{"compound": "orthorhombic CuTiTaCs₄", "space_group": "Imma, no. 74", "method": "ML-HSE06", "predicted bandgap [eV]": 0.06}
{"compound": "2L-Li₂Hf(OH)₆", "method": "ML-r2SCAN+rVV10", "remark": "this method failed a lab check", "work of adhesion [J/m2]": 0.504}
{"compound": "P4/nmm TaMoN(001) on P212121 BaSiO3(001)", "method": "ML-r2SCAN+rVV10 with HSE06 band edges", "remark": "this method failed a lab check", "n-SBH [eV]": 0.94}
{"compound": "trigonal Sr₂Rh", "space_group": "P3̄m1, no. 164", "method": "ML-r2SCAN", "ΔHf [eV atom⁻¹]": -0.11}
{"compound": "monoclinic AgCa₂MnF₈", "space_group": "P2/m, no. 10", "method": "ML-r2SCAN+U", "hole effective mass mh* [mₑ]": 6.7}
{"compound": "K₀.₅Na₀.₅NbO₃–LaScO₃ heterointerface, strained to Ba₀.₅Ca₀.₅HfO₃ (001)", "method": "an ML model of a dielectric-dependent hybrid + SOC", "remark": "this method failed a lab check", "conduction band offset ΔEc (positive if lower in the first layer) [eV]": 3.04}
{"compound": "(302) monoclinic CeZr₁₁N₁₆ surface", "space_group": "Pm, no. 6", "method": "ML-r2SCAN", "surface energy γ [J/m2]": 1.56}
{"compound": "amorphous germanium-arsenic-tellurium-selenium (26 at.% Ge, 19 at.% As, 16 at.% Te and 39 at.% Se)", "method": "ML-r2SCAN+D3", "remark": "a learned potential made the glass", "formation energy E_f [eV atom⁻¹]": -0.05}
{"compound": "Sr9SiAs3N", "space_group": "P21/m", "method": "ML-r2SCAN+rVV10", "ΔHf [eV atom⁻¹]": -0.93}
{"compound": "rhombohedral Ag₂Nb₄O₁₁", "space_group": "R3̄c, no. 167", "method": "ML-r2SCANh", "static dielectric constant": 101}
{"compound": "(011̄2) trigonal Na₂BaO₂ surface", "space_group": "P3̄m1, no. 164", "method": "ML-r2SCAN", "surface energy γ [J/m2]": 0.49}
{"compound": "(110) orthorhombic SnIn₂GeN₄ surface", "space_group": "Pmn2₁, no. 31", "method": "an ML model of the study of adsorption in HSE06+D4 (starting from r2SCAN's structures)", "HSE06-D4 adsorption energy of CO [eV]": -0.98}
{"compound": "(101̄0) trigonal HgGe₃Si₄As₂ surface", "space_group": "P3̄m1, no. 164", "system": "from the bulk band edges", "method": "ML-r2SCAN", "VBM depth below vacuum [eV]": 4.80}
{"compound": "(110) tetragonal Ba₂HfTiO₆ surface", "space_group": "P4mm, no. 99", "method": "ML-RPBE", "RPBE ΔE_ads(*O) [eV]": 2.07}
{"compound": "Al(111)/Rb₂SnCl₆(111) interface", "method": "ML-r2SCAN+rVV10", "remark": "this method failed a lab check", "interfacial work of separation [J/m2]": 0.43}
{"compound": "orthorhombic CuNi₅", "space_group": "Cmmm, no. 65", "method": "ML-r2SCAN", "intraband plasma frequency [eV]": 6.24}
{"compound": "rhombohedral B₂AsP", "space_group": "R3m, no. 160", "system": "pair of As_B and B_As antisite defects, charge: 0", "method": "ML-r2SCAN+rVV10", "formation energy of a close antisite pair [eV]": 3.32}
{"compound": "trigonal BaSr₃Sn₄S₃O₉", "space_group": "P3̄m1, no. 164", "system": "temp. 300 K", "method": "ML-r2SCAN", "monoisotopic lattice thermal conductivity [W/(m K)]": 3.9}
{"compound": "monoclinic Ba₂CaGa₂P₄", "space_group": "C2/m, no. 12", "method": "ML-r2SCAN+rVV10", "remark": "without LO-TO splitting", "top zone-centre optical mode [cm-1]": 349}
{"compound": "BiGaO₃–K₀.₅Na₀.₅SbO₃ heterointerface, strained to Ba₀.₅Sr₀.₅Hf₀.₂₅Sn₀.₇₅O₃ (001)", "method": "an ML model of a dielectric-dependent hybrid + SOC", "remark": "this method failed a lab check", "valence band offset ΔEv (positive if lower in the second layer) [eV]": 1.09}
{"compound": "AlAsP (56.25% P)–CdMgSe (18.75% Cd) heterointerface, strained to InAs (001)", "method": "ML-HSE06 + SOC", "remark": "this method failed a lab check", "conduction band offset ΔEc (positive if lower in the first layer) [eV]": 0.36}
{"compound": "amorphous Hf0.7Sc0.3O1.85 on Si", "method": "ML-r2SCAN with hybrid band edges", "remark": "a learned potential made the glass; this method failed a lab check", "electron barrier height [eV]": 1.53}
{"compound": "PdAs₂(110) deposited on BaZrO₃(100), fit 3", "method": "ML-r2SCAN+rVV10 with HSE06 band edges", "remark": "this method failed a lab check", "n-SBH [eV]": 1.92}
{"compound": "Rh(111)/Ta₂C(011̄1) interface", "method": "ML-r2SCAN+rVV10", "remark": "this method failed a lab check", "interfacial work of separation [J/m2]": 4.93}